Crystal	Theory	Remark	n-type Schottky barrier [eV]
CuAu3(100) contact to SnO2(100)	ML-r2SCAN+rVV10 with HSE06 band edges	this method failed a lab check	-0.22
NiSi(001) contact to CaF2(110)	ML-r2SCAN+rVV10 with HSE06 band edges	this method failed a lab check	2.75
Cu2GeTe3(010) contact to Cu2CdSiS4(010)	ML-r2SCAN+rVV10 with HSE06 band edges	this method failed a lab check	1.16
V3Sn(100) contact to Ba3Nb2O8(0001)	ML-r2SCAN+rVV10 with HSE06 band edges	this method failed a lab check	1.09
Pd(100) contact to CaHI(001)	ML-r2SCAN+rVV10 with HSE06 band edges	this method failed a lab check	1.39
MoP(10-10) contact to rhombohedral LaAlO3(0001)	ML-r2SCAN+rVV10 with HSE06 band edges	this method failed a lab check	1.41
hexagonal C(0001) contact to InNbO4(11-1)	ML-r2SCAN+rVV10 with HSE06 band edges	this method failed a lab check	1.17
Fm-3m Al(110) on Ia-3 Dy2O3(110)	ML-r2SCAN+rVV10 with HSE06 band edges	this method failed a lab check; 4f levels left out	1.01